# Predictions of a model fitted to DFT for possibly hypothetical materials

* InAl3N4 [Cm], interstitial N: ML-hybrid DFT (HSE06) (remark: further charges may be stable) (+/0) charge transition level above the VBM 1.75 eV